tetragonal Fe<sub>2</sub>Pt<sub>9</sub>Cu (space group P4/mmm); ML-DFT-r2SCAN; spin polarisation of current 25 %
La8Ir4Pt (space group C2/m); ML-DFT-r2SCAN; spin polarisation of current 3 %
Mn4CrS8 (space group R-3m); ML-DFT-r2SCAN; spin polarisation of current 97 %
tetragonal HfMn<sub>2</sub>Sc<sub>5</sub> (space group I4/mmm); ML-DFT-r2SCAN; spin polarisation of current 11 %
Ce3O2Se3 (space group I4/mmm); ML-DFT-r2SCAN; spin polarisation of current 72 %
orthorhombic neptunium sesquisulfide (space group Pnma); ML-DFT-r2SCAN; spin polarisation of current 95 %
trigonal ScNi<sub>3</sub>Pt<sub>3</sub>Au (space group P-3m1); ML-DFT-r2SCAN; spin polarisation of current 33 %
tetragonal CrCo<sub>2</sub>AlC (space group P4/mmm); ML-DFT-r2SCAN; spin polarisation of current -8 %
monoclinic Ca<sub>4</sub>Co<sub>3</sub>Cu<sub>10</sub>Pd<sub>13</sub>Rh<sub>6</sub> (space group C2/m); ML-DFT-r2SCAN; spin polarisation of current 37 %
tetragonal LaMnFeSb<sub>2</sub>Ru (space group I-4m2); ML-DFT-r2SCAN; spin polarisation of current 25 %
tetragonal Ti<sub>2</sub>RhCoPt<sub>2</sub>Al<sub>2</sub> (space group P-4m2); ML-DFT-r2SCAN; spin polarisation of current 27 %
HfTa4Cu5 (space group P4/mmm); ML-DFT-r2SCAN; spin polarisation of current -8 %
Ba4PtCu (space group P2/m); ML-r2SCAN+rVV10; spin polarisation of current 2 %
tetragonal Ta<sub>2</sub>MnZn<sub>2</sub>Co<sub>3</sub>Ag<sub>12</sub> (space group I4<sub>1</sub>md); ML-DFT-r2SCAN; spin polarisation of current 19 %
tetragonal BaSrRuO<sub>4</sub> (space group I4mm); ML-DFT-r2SCAN; spin polarisation of current -88 %
orthorhombic Sr<sub>2</sub>Zn<sub>5</sub>CrGe<sub>6</sub> (space group Cmc2<sub>1</sub>); ML-DFT-r2SCAN; spin polarisation of current -9 %
rhombohedral Y<sub>2</sub>HfMnSi<sub>2</sub> (space group R3m); ML-DFT-r2SCAN; spin polarisation of current -8 %
Ta3Ti7Mn2N12 (space group C2221); ML-DFT-r2SCAN; spin polarisation of current -12 %
monoclinic TiMn<sub>8</sub>Cr<sub>2</sub>Ir (space group Pm); ML-DFT-r2SCAN; spin polarisation of current 4 %
tetragonal Fe<sub>9</sub>GaIr<sub>2</sub> (space group I4/mmm); ML-DFT-r2SCAN; spin polarisation of current 60 %
rhombohedral PuMn<sub>2</sub>In<sub>8</sub>Ge<sub>2</sub>S<sub>17</sub> (space group R3m); ML-DFT-r2SCAN; spin polarisation of current 78 %
orthorhombic Sr<sub>3</sub>Co<sub>4</sub>Si<sub>4</sub> (space group Immm); ML-DFT-r2SCAN; spin polarisation of current 21 %
hexagonal In<sub>4</sub>Co<sub>9</sub>B<sub>3</sub> (space group P6<sub>3</sub>/mmc); ML-DFT-r2SCAN; spin polarisation of current 49 %
MnRh4SnS8 (space group R3m); ML-DFT-r2SCAN; spin polarisation of current 40 %
monoclinic FrK<sub>2</sub>Cu<sub>2</sub>Cl<sub>6</sub> (space group C2/m); ML-r2SCAN+U+rVV10; spin polarisation of current -97 %
hexagonal ErNiAs (space group P-6m2); ML-DFT-r2SCAN (remark: 4f moments left out); spin polarisation of current 20 %
Ta6Y5Co (space group C2/m); ML-DFT-r2SCAN; spin polarisation of current 2 %
monoclinic Os<sub>4</sub>SbAl<sub>5</sub> (space group C2/m); ML-DFT-r2SCAN; spin polarisation of current 12 %
tetragonal Y<sub>2</sub>FePtSi<sub>2</sub> (space group P-4m2); ML-DFT-r2SCAN; spin polarisation of current 20 %
tetragonal La<sub>5</sub>Ir<sub>4</sub>Pd (space group P4/mmm); ML-DFT-r2SCAN; spin polarisation of current 10 %
cubic Nd<sub>2</sub>Co<sub>3</sub>Ge<sub>5</sub> (space group Pm-3n); ML-DFT-r2SCAN (remark: 4f moments left out); spin polarisation of current 21 %
triclinic Sr<sub>4</sub>Ru<sub>4</sub>O<sub>11</sub> (space group P1); ML-DFT-r2SCAN; spin polarisation of current -100 %